ML estimates:

With ML-r2SCAN+U+rVV10 and HSE06, we obtain for BiCl₃ in P1̄, triclinic an index of refraction of 1.99.
Calculations on Ga₂AgBiSe₃S₃ in P1, triclinic with ML-HSE06 yield an index of refraction of 2.77.
With ML-r2SCAN, of the electrons alone, at long wavelengths, we obtain for KSb₃Se₅ in P2₁/c, monoclinic an index of refraction of 3.14.
With ML-HSE06, we obtain for Dy₂OSeF₂ in P6₃/m, hexagonal an index of refraction of 2.06.
Calculations on BeGa₂Te₄ in I4̄, tetragonal with ML-HSE06 yield an index of refraction of 2.92.
Calculations on Ca₂ZnGe₂O₇ in I4mm, tetragonal with ML-r2SCAN, of the electrons alone, at long wavelengths yield an index of refraction of 1.88.
Calculations on ScGa₂N₃ in Cc, monoclinic with ML-HSE06 yield an index of refraction of 2.35.
With ML-HSE06, we obtain for Nb₃InCo₂F₁₈ in R3, rhombohedral an index of refraction of 1.554.